ML estimates for possibly hypothetical materials (not first-principles results):

When a Bi(01-12) contact to 1L-SnSe2 is calculated with ML-r2SCAN+rVV10 with HSE06 band edges (remark: this method failed a lab check), the electron barrier is 0.1 eV.
We ran ML-r2SCAN+U+rVV10 on the (010) surface plane of MgMnO(PO4) (Cc) and found that its ionization potential is 6.5 eV.
When amorphous P0.7Al0.3O2.2/InGaP2 is calculated with ML-r2SCAN with hybrid band edges (remark: a learned potential made the glass; this method failed a lab check), the electron barrier is 4.2 eV.
When Al0.4375Ga0.5625Sb/GaSb on InP(001) is calculated with ML-HSE06 with spin–orbit coupling (remark: this method failed a lab check), the hole barrier from the first layer into the second is -0.2 eV.
We ran ML-r2SCAN meta-GGA on ZnBe3Te4 (zinc beryllium telluride) (I-42m) (temperature: 300) and found that its mean lattice thermal conductivity with one isotope of each element at 300 K by the Boltzmann equation in r2SCAN is 26 W/(m K).
When Sr2RhSe3F (P4/mmm) is calculated with ML-r2SCAN meta-GGA, the estimated band gap is 0.0 eV.
We ran ML-r2SCAN with hybrid band edges on amorphous TaO1.82N0.45/GaN (remark: a learned potential made the glass; this method failed a lab check) and found that its electron barrier is 0.8 eV.
We ran ML-r2SCAN meta-GGA on amorphous 50.7SiO2-24.6Y2O3-15.7Al2O3-9Ta2O5 (mol%) (remark: a learned potential made the glass) and found that its estimated gap with tail states is 4.2 eV.
We ran ML-r2SCAN+rVV10 on amorphous Ge33As17Sb4Te46 (remark: a learned potential made the glass) and found that its formation energy is 0.1 eV/atom.
When an isolated Cu impurity in Ni (P63/mmc) is calculated with ML-r2SCAN meta-GGA, the heat of solution from its element is 0.1 eV.
When the (1-11) surface of Se18H20InBr4O6 (P-1) (from the bulk band edges) is calculated with ML-HSE06 hybrid DFT, the ionization potential is 5.9 eV.
We ran ML-r2SCAN+rVV10 on a-Ge55Te30Se15 (remark: a learned potential made the glass) and found that its formation energy is 0.0 eV/atom.